Surrogate-model predictions

cubic BaS (100)/tetragonal Sr$_2$TiO$_4$ (001) interface
functional: surrogate r2SCAN+rVV10
work of separation (WoS): 0.5 J m⁻²